Estimates, from a fitted model

Columns: ML-estimated Debye characteristic temperature [K]; ML-estimated thermal conductivity [W/(m K)]
Zr3SiSn2 = 360, 14.9
HfAuTiVO = 300, 3.15
Lu4Mn4Sn7 = 240, 7.4
Bi2Zr = 210, 12.0
CsGa2 = 190, 2.97
Rh0.9Bi0.672Sc0.168S = 290, 2.20
ZrAg2Sn = 220, 23.0
Ta0.48Hf0.52 = 150, 18.3
Cd8Hg3Te9Se2 = 150, 0.88
Sr3Ga2Br2O5 = 320, 2.22
Sr8Ga20.66Si25.34 = 360, 8.1
AgCu0.8Zn0.2VO4 = 330, 1.17
YNi2Bi2Se2O4 = 250, 2.01
CaZn2Bi2 (I4/mmm) = 180, 1.99
CoRh2 (Fd-3m) = 450, 85
CeSCo2 (I41/amd) = 290, 4.01
AgGe0.99Si0.01 = 230, 22.6
As2PdO7 = 440, 10.9
Mn5V3O12F (P63/m) = 450, 2.50
Ca4Pt11In20 = 220, 32.3
AsB2La (R-3m) = 420, 11.8
Sn5Pd = 210, 22.8
V4.6269Cr0.1431Te4 = 250, 3.11
Mn0.5Pb0.33Bi2.17Si0.04Te3.96 (R-3m) = 160, 0.97